# ML estimates for possibly hypothetical materials (not first-principles results)

Q: What does ML-r²SCAN+rVV10 with HSE06 band edges give for matlockite-type BaHCl(001) covered by cubic Ca₃SnO(110)?
A: The valence offset (film less substrate) is 4.67 eV.

Q: What does ML-r²SCAN+rVV10 with HSE06 band edges give for rhombohedral CaCO₃(10-11) covered by B3 BeTe(110)?
A: The valence offset (film less substrate) is 3.49 eV.

Q: What does ML-r²SCAN+rVV10 with HSE06 band edges give for rhombohedral MgCN₂(01-12) covered by cubic Ge(110)?
A: The valence offset (film less substrate) is 2.64 eV.

Q: What does ML-r²SCAN+rVV10 with HSE06 band edges give for Fm-3m NaI(110) on Pbca ZnAs(010)?
A: The valence offset (film less substrate) is -2.14 eV.

Task: estimate the ML-r²SCAN+rVV10 with HSE06 band edges result for orthorhombic SrN₆(011) covered by orthorhombic Ag₂SO₄(011).
Answer: valence offset (film less substrate) 0.40 eV

Task: estimate the ML-r²SCAN+rVV10 with HSE06 band edges result for rhombohedral ZnPdF₆(12-32) covered by SiO₂(110) (I-42d).
Answer: valence offset (film less substrate) 0.99 eV

Q: What does ML-r²SCAN+rVV10 with HSE06 band edges give for cubic GaSb(110) covered by trigonal BaMg₂P₂(0001)?
A: The valence offset (film less substrate) is -0.90 eV.

Q: What does ML-r²SCAN+rVV10 with HSE06 band edges give for tetragonal AgLaOS(102) covered by cubic KCl(100)?
A: The valence offset (film less substrate) is -2.98 eV.

Task: estimate the ML-r²SCAN+rVV10 with HSE06 band edges result for hexagonal SrAs(10-10) covered by cubic ScPdSb(110).
Answer: valence offset (film less substrate) 0.70 eV

Q: What does ML-r²SCAN+rVV10 with HSE06 band edges give for monoclinic TaON(100) covered by rhombohedral KPrO₂(10-14), lattice match 2 (remark: 4f levels left out)?
A: The valence offset (film less substrate) is 0.98 eV.

Q: What does ML-r²SCAN+rVV10 with HSE06 band edges give for F-43m CdSe(110) on I4/mmm Ca4Bi2O(001)?
A: The valence offset (film less substrate) is -1.68 eV.

Q: What does ML-r²SCAN+rVV10 with HSE06 band edges give for P4/mmm TlAlF4(001) on Fm-3m BaO(100)?
A: The valence offset (film less substrate) is -2.34 eV.

Q: What does ML-r²SCAN+rVV10 with HSE06 band edges give for cubic RbI(110) covered by cubic Ar(100)?
A: The valence offset (film less substrate) is -4.99 eV.

Q: What does ML-r²SCAN+rVV10 with HSE06 band edges give for tetragonal SnO₂(110) covered by orthorhombic MgSiN₂(010)?
A: The valence offset (film less substrate) is 1.36 eV.

Task: estimate the ML-r²SCAN+rVV10 with HSE06 band edges result for P-3m1 SnS2(0001) on Pm-3m CsPbBr3(100).
Answer: valence offset (film less substrate) -2.36 eV

Task: estimate the ML-r²SCAN+rVV10 with HSE06 band edges result for TiO₂(110) (P4₂/mnm) covered by cubic CsPbF₃(110).
Answer: valence offset (film less substrate) 1.68 eV

Q: What does ML-r²SCAN+rVV10 with HSE06 band edges give for CrVO4-type InVO₄(011) covered by cubic InP(110), lattice match 2?
A: The valence offset (film less substrate) is 2.62 eV.

Q: What does ML-r²SCAN+rVV10 with HSE06 band edges give for tetragonal Ba₂HfS₄(001) covered by orthorhombic AlInN₂(010) [wurtzite (10-10)], lattice match 2?
A: The valence offset (film less substrate) is 0.15 eV.

Q: What does ML-r²SCAN+rVV10 with HSE06 band edges give for cubic CdS(111)A covered by trigonal MgCl₂(0001)?
A: The valence offset (film less substrate) is -3.41 eV.

Task: estimate the ML-r²SCAN+rVV10 with HSE06 band edges result for hexagonal AlN(10-10) covered by t-ZrO₂(001).
Answer: valence offset (film less substrate) -1.76 eV

Q: What does ML-r²SCAN+rVV10 with HSE06 band edges give for hexagonal BeO(11-20) covered by hexagonal CuI(10-10)?
A: The valence offset (film less substrate) is 3.54 eV.

Q: What does ML-r²SCAN+rVV10 with HSE06 band edges give for hexagonal ZnO(10-10) covered by cubic Rb₂Se(111)?
A: The valence offset (film less substrate) is 1.20 eV.

Task: estimate the ML-r²SCAN+rVV10 with HSE06 band edges result for Ama2 Sr2SnS4(010) on Pnma Ca2Si(001).
Answer: valence offset (film less substrate) -2.85 eV

Task: estimate the ML-r²SCAN+rVV10 with HSE06 band edges result for rhombohedral RbErS₂(10-11) covered by tetragonal ZnF₂(100) (remark: 4f levels left out).
Answer: valence offset (film less substrate) -3.73 eV

Task: estimate the ML-r²SCAN+rVV10 with HSE06 band edges result for pyroxene-type BiGaO₃(001) covered by tetragonal BaAu₂O₄(112).
Answer: valence offset (film less substrate) -0.26 eV

Q: What does ML-r²SCAN+rVV10 with HSE06 band edges give for P31c Si3N4(10-10) on I41/amd TaBO4(110)?
A: The valence offset (film less substrate) is 2.60 eV.

Q: What does ML-r²SCAN+rVV10 with HSE06 band edges give for cubic ZrO₂(111) covered by M-GdNbO₄(010) (remark: 4f levels left out)?
A: The valence offset (film less substrate) is -0.71 eV.

Q: What does ML-r²SCAN+rVV10 with HSE06 band edges give for cubic NaBr(110) covered by cubic HfPdSn(100)?
A: The valence offset (film less substrate) is 4.03 eV.

Q: What does ML-r²SCAN+rVV10 with HSE06 band edges give for orthorhombic HfGeTe₄(010) covered by antifluorite K₂Te(111)?
A: The valence offset (film less substrate) is -0.22 eV.

Q: What does ML-r²SCAN+rVV10 with HSE06 band edges give for cubic SrS(100) covered by monoclinic HgCdO₂(010)?
A: The valence offset (film less substrate) is -0.62 eV.

Task: estimate the ML-r²SCAN+rVV10 with HSE06 band edges result for cubic ZnGa₂O₄(100) covered by tetragonal Bi₂OS₂(001).
Answer: valence offset (film less substrate) 2.72 eV

Task: estimate the ML-r²SCAN+rVV10 with HSE06 band edges result for cubic CaS(100) covered by orthorhombic Ca₂SiO₄(100), lattice match 2.
Answer: valence offset (film less substrate) -1.79 eV